These calculated values have been blurred a little, so none is exact

## monoclinic HfO2 [P21/c], Lu on Hf's site next to Si on Hf's site
approximate DFT-HSE06 results
remark: some electrons of Lu_Hf–Si_Hf(-2) may be the host's own
association energy (Lu(Hf)^- + Si(Hf)^- → (Lu(Hf)–Si(Hf))^2-, positive means attraction): 0.24 eV